Surrogate-model predictions

SiC, Cr on interstitial sites, q = +3, 3C by ML-predicted HSE06 → kinetic barrier to long-range diffusion 3.21 eV
BN, Cl substituting N and migrating via a N vacancy, q = +3, hexagonal by estimated r2SCAN → migration barrier 5.52 eV
TaN in P-6m2, Ge migration by the vacancy mechanism, WC-type, on N's site, paired with a vacancy of N by estimated r2SCAN → rate-limiting migration barrier 5.3 eV
Sc2O3, Y on Sc moving with a neighbouring V_Sc with charge -3, bixbyite by surrogate r2SCAN → diffusion barrier 2.76 eV
ZrO2 in P42/nmc, Se atom at an interstitial site carrying total charge +2, tetragonal by surrogate r2SCAN → kinetic barrier to long-range diffusion 1.58 eV
TiO2, Mo interstitial [+3], anatase by ML-r2SCAN → migration barrier 1.56 eV
TiN, C_Ti + V_Ti complex, rock-salt by estimated r2SCAN → migration barrier 3.44 eV
Ge in Fd-3m, Ta_Ge-V_Ge pair, q = +2, diamond-cubic by surrogate HSE06 → long-range migration barrier 1.63 eV
orthorhombic Si2N2O, Ru in interstitial configuration in the +2 charge state by ML-predicted r2SCAN → energy barrier for diffusion (excluding formation) 0.92 eV
ZnS, interstitially diffusing Ti with charge +2, zinc-blende by ML-estimated r2SCAN → migration energy 1.2 eV
Pt in Fm-3m, Cr_Pt-V_Pt pair, fcc by ML-r2SCAN → migration barrier 1.24 eV
AlAs, N interstitial with charge -3, zinc-blende by ML-r2SCAN → hopping barrier for long-range diffusion 1.64 eV
zinc-blende ZnSe, diffusing Cr interstitials with charge +3 by ML-predicted HSE06 → migration barrier 1.18 eV
YF3, Co(i) in the +2 charge state, orthorhombic by ML-estimated r2SCAN → long-range migration barrier 1.78 eV
hafnon, HfSiO4, Cd interstitial, q = +2 by ML-r2SCAN → kinetic barrier to long-range diffusion 0.14 eV
CaF2, Ga_F–V_F complex in the +5 charge state, fluorite-type by ML-r2SCAN → long-range migration barrier 2.53 eV